Surrogate-model predictions

We ran estimated r²SCAN+rVV10 on cubic LaAlO3 (100) deposited on cubic LiCl (100) and found that its work of separation is 0.88 J m-2. We ran estimated r²SCAN+rVV10 on tetragonal BaWO4 (112) deposited on cubic LaAlO3 (100) and found that its work of separation is 1.3 J m-2.